Values estimated by a neural network for known or invented materials (not first-principles results)

Formula	Theory	Remark	Formation energy per atom [eV per atom]
amorphous Ge15Sb13Se72	ML-r2SCAN+D3	a learned potential made the glass	-0.12
amorphous 54.6Al2O3·31.9SiO2·13.4La2O3	ML-r2SCAN meta-GGA	a learned potential made the glass	-3.20